Estimates, from a fitted model

# ML-estimated elastic modulus E [GPa]; ML-estimated Debye temperature [K]; ML-estimated bulk modulus [GPa]; ML-estimated polycrystalline shear modulus [GPa]; ML-estimated melting temperature T_m [K]
Tm2O2.52S0.48 190 393 143 75 2484
Nb2P0.17As0.83C 320 524 218 127 2509
Ti0.79Nb0.21C [Fm-3m] 480 867 253 202 3321
Ga2Fe3Si3 240 555 149 97 1344
Ti0.83W0.17C 500 799 264 209 3179
NaZn [Cmcm] 22 210 20.7 8.7 535
RbO10 19 212 12.0 7.3 366
ONb4CP4 230 440 168 88 1951
Nb2.65Au0.35 [P63/mmc] 160 283 191 57 1950
Zr0.2Nb0.8C 470 769 276 199 3586
TmPS4 51 261 43.7 20.4 1261
GdGa20Cr2 100 281 80 36.4 785
Ti3Tl3AsS10 41 204 29.1 15.9 929
Pt5.2Rh0.8 190 248 270 70 1843
Nb1.27Mn1.73 210 398 167 84 1753
Au0.92Ru0.08 80 159 164 29.8 1196
V6AlCo4Si 240 505 205 91 1684
DyFeC 160 349 140 61 1889
Ho6NbZnN10 220 414 158 87 2078
Mn1.2Ge2.8 140 383 89 57 1010
NaVH3NO3 [P6_3] 44 388 31.6 17.0 705
Mn5Ta4O20 260 529 186 107 1792
Pt0.1Zr0.9 100 229 101 35.1 1733
Hf7Zr3B7N3 [Fm-3m] 370 510 213 155 2886
Dy0.02Hf0.98C0.967 440 562 245 190 4098
CoB2 [Pmmn] 340 806 253 136 1705
Ti0.77W0.23C 505 796 277 214 3241
Hf0.93CW0.07 450 552 254 193 3940
Fe0.87Co0.13 200 445 159 76 1690
Mn3Ir7 [C2/m] 380 369 257 151 2121
TiZrInN 210 434 158 85 2055
Ti0.95Hf0.05N 460 798 301 190 3052